Machine-learning estimates, not calculations

a LaPd3 (100)/Rh2S3 (010) stack was studied in ML-r2SCAN+rVV10 (remark: this method failed a lab check: work of separation), where its work of separation equals 2.5 J/m².

a Ru (10-10)/Cu2O (110) stack was studied in ML-r2SCAN+rVV10 (remark: this method failed a lab check: work of separation), where its work of separation equals 2.77 J/m².

Within ML-r2SCAN+rVV10, P6/mmm YSi2(10-10) on Cmcm NiB(111) is found to have a work of separation of 2.2 J/m².

Within ML-r2SCAN+rVV10, a HoMg (100)/Cu3Al (001) stack is found to have a work of separation of 2.83 J/m².

Within ML-r2SCAN+rVV10, a Dy (10-10)/LiGa (110) stack is found to have a work of separation of 1.76 J/m².

P4/mmm CoPt(001) on P63/mmc Na3As(0001) was studied in ML-r2SCAN+rVV10 (remark: this method failed a lab check: work of separation), where its work of separation equals 1.93 J/m².

Rh(111) on LaB6(111) (calcium hexaboride structure) was studied in ML-r2SCAN+rVV10 (remark: this method has passed no lab check, and failed one on pairs that react), where its work of separation equals 3.4 J/m².

CuAu (101) deposited on TaN-terminated TaN (0001) (ε-TaN structure) was studied in ML-r2SCAN+rVV10 (remark: this method has passed no lab check, and failed one on pairs that react), where its work of separation equals 1.94 J/m².